Estimates, from a fitted model

For each compound: ML-estimated volume per atom V₀ [Å³ per atom]; ML-estimated Debye temperature [K]; ML-estimated highest optical phonon frequency [cm⁻¹]; ML-estimated melting point [K]; ML-estimated bulk modulus [GPa]
Ga₀.₇₅Al₀.₂₅Sb: 28.5 280 324 1000 56
B₃Si₂Pb₈: 23.1 140 589 716 52
KEr₂S₇F: 22.2 250 519 1121 39.8
Na2HfF6: 13.29 340 564 1042 43.9
CoGe₂: 14.39 400 274 1150 143
DyAlAg₂: 19.40 210 208 1333 87
Mg2NbGaN4: 12.48 580 824 1977 143
C₁₀.₂P₁.₈Br₁₀O: 23.0 140 1720 478 8.5
Mn₂WO₆: 10.88 490 873 1806 168
Dy4CuGe2PH5: 14.25 370 1003 1512 90
Na₅PbP₂SIN₆: 17.19 310 1245 1105 46.5
Ca₃SiF₂Se₄: 21.8 270 610 1369 47.3
SrLa₆Ho₂Ni₄O₁₇: 13.26 400 733 2205 140
LiMnC₃N₃: 13.52 330 2079 745 32.3
NaZnH₂C₃O₇: 10.75 380 2545 715 37.7
Fm-3m YMgCu2: 18.33 280 245 1036 72
In₄Cu₃WO₁₂: 11.34 420 761 1664 176
Sb₆Se₂O₁₅: 13.72 320 872 1147 71
Sm₃Ru₄Si₁₂: 16.38 450 441 1681 141
LuY₀.₉La₀.₁O₄: 12.85 430 803 2229 164
PrAl₀.₈₅Cu₀.₁₅O₃: 10.96 560 749 2068 188
La3Ni2Ga2N3: 16.58 290 541 1552 114
RbH₆C₂W₂NO₄: 11.93 240 2948 715 22.7
SH₄PC₅Te₅Cl: 20.1 160 2930 563 12.2